Estimated by a model fitted to DFT

{"formula": "MgO", "sg": "Fm-3m", "case": "Fe on Mg's site next to Ga on Mg's site", "xc": "ML-estimated HSE06", "remark": "shallow levels aren't counted", "E(+3/+2) − E_VBM [eV]": 0.17}
{"formula": "cubic Sc2O3", "case": "Zn in place of one Sc atom beside Ga on the Sc site", "xc": "estimated HSE06", "remark": "shallow levels aren't counted", "+2/+1 ionization level above the VBM [eV]": 0.36}